Formula  Symmetry  Method  Remark  Result
amorphous Si63Al37  -  ML-r²SCAN  a learned potential made the glass  average coordination number 8
LiCuCdGeSe4  I-4  ML-GW (G0W0 from HSE06)  -  predicted SOC-corrected minimum direct gap 1.6 eV